Estimates for ideal, clean interfaces

Crystal, Theory, Work of separation (WoS) [J m-2]
PrCd(100)/LaMg(100) interface, ML-predicted r2SCAN+rVV10, 2